Surrogate-model predictions for known or invented materials (not calculations)

| crystal | symmetry | case | functional | remark | result |
|---|---|---|---|---|---|
| titanium silicon oxide glass (Si/(Ti+Si) = 0.22) | - | - | ML-r2SCAN with HSE06's shift | a learned potential made the glass; this method failed a lab check | predicted Tauc gap energy E_T 4.2 eV |
| Rh4SnBi | Pmn21 | - | ML-r2SCAN+rVV10 | - | formation energy -0.2 eV atom⁻¹ |
| Hf2Ca3O7 | #63 | - | ML-r2SCAN+U | - | m_e* 0.8 m_e |
| silicon calcium oxynitride glass (Si0.83Ca0.17O1.4N0.287) | - | - | ML-r2SCAN+rVV10 | a learned potential made the glass | modulus of elasticity 87 GPa |
| Ta4Cu2O11 | #11 | - | ML-r2SCAN+U | - | formation energy -2.7 eV atom⁻¹ |
| Cu3MnAs2 (01-18) surface | #166 | - | ML-r2SCAN | - | work function Φ 4.7 eV |
| LaNi3/Si(111) stack | - | - | ML-r2SCAN with HSE06 band edges | this method failed a lab check | φ_Bn 0.4 eV |
| Y3CuTe5 | Cm | (001) surface, from the bulk band edges | ML-r2SCAN+rVV10 | - | valence band maximum below the vacuum level 5.1 eV |
| a-SiO2/a-HfO2 heterostructure with a ternary oxide interlayer of 50 cation% Ce and 50 cation% Po | - | - | ML-r2SCAN | a learned potential made the glass; this method failed a lab check; the HfO2 is largely crystalline | V_th shift -0.71 V |
| glassy Zr–C (65 at.% Zr and 35 at.% C, density 1.514 g/cm³) | - | - | ML-r2SCAN+rVV10 | a learned potential made the glass | modulus of elasticity 90 GPa |
| CuAl3Ti6Ba4O22 | #2 | - | ML-r2SCANh | - | optical permittivity ε_opt 4.0 |
| LaTl2NaS3 | #11 | - | ML-r2SCAN+rVV10 | - | hole eff. mass 0.7 m_e |
| Sr2GeRhO6 | #12 | - | ML-r2SCAN | - | bulk modulus K 178 GPa |
| ZnTi4La4SiB2N2 | #1 | - | ML-r2SCAN | - | plasma energy 1.8 eV |
| K2GeTe4 | #14 | - | ML-r2SCAN+rVV10 | - | mean κ_lat at 300 K with no phonon–isotope scattering (r2SCAN phonon BTE) 0.3 W m-1 K-1 |
| Nb3Ca2SrO9F3 (0 0 1) surface | #2 | - | ML-r2SCAN+rVV10 | - | valence band maximum below the vacuum level 6.7 eV |
| Mg2NaK3Si2 | #9 | - | ML-r2SCAN | - | formation energy -0.1 eV atom⁻¹ |
| Cu2BeGeS4 | Imm2 | (110) surface | ML-RPBE | - | DFT (RPBE) adsorption energy for Cl* -0.1 eV |
| Hf2Sc2AgB4W | #139 | - | ML-r2SCAN | - | formation energy -0.6 eV atom⁻¹ |
| HfZr2TiCu2 | P4mm | - | ML-r2SCAN | - | bulk modulus K 122 GPa |
| crystalline Co3Sb on amorphous HfO2 with 2 O/nm² between them | - | - | ML-r2SCAN | a learned potential made the glass; this method failed a lab check | effective work function of the metal on the dielectric 4.8 eV |
| La16Ge6Sb9Se11 | #166 | - | ML-r2SCAN+rVV10 | - | plasma energy 2.0 eV |
| Sc(0001)/Mo2B(101) stack | - | - | ML-r2SCAN+rVV10 | this method failed a lab check | interfacial cleavage energy 4.2 J/m² |
| Sr18Cd12As10P5Cl15 | C2/m | - | ML-HSE06 | - | predicted E_g 1.7 eV |
| lanthanum stannate | #227 | pair of La_Sn and Sn_La antisite defects, charge: 0 | ML-r2SCAN | - | energy cost of swapping two nearby atoms 3.3 eV |
| In0.6875Al0.3125As0.9375P0.0625–Al0.3125Ga0.6875As0.8125Sb0.1875 heterointerface grown on InP(001) | - | - | ML-HSE06+SOC | this method failed a lab check | hole barrier from In0.6875Al0.3125As0.9375P0.0625 into Al0.3125Ga0.6875As0.8125Sb0.1875 -0.3 eV |
| Ca5Sr3Te8 (01-18) surface | #166 | from the bulk band edges | ML-HSE06 | - | valence band maximum below the vacuum level 4.9 eV |
| SZO (1 1 0) surface | #221 | - | ML-r2SCAN | - | valence band maximum below the vacuum level 6.1 eV |
| LiC(011)/CaMgC2O6(10-14) interface | - | - | ML-r2SCAN+rVV10 | this method failed a lab check | work of separation (WoS) 0.6 J/m² |
| tristrontium aluminate (01-12) surface | #167 | - | ML-r2SCAN | - | surface formation energy 1.2 J/m² |
| Sc2CRh | #123 | - | ML-PBEsol | - | rigidity modulus 71 GPa |
| Hf0.59Ga0.27La0.14Ox glass | - | - | ML-r2SCAN | a learned potential made the glass | ε(0) 18 |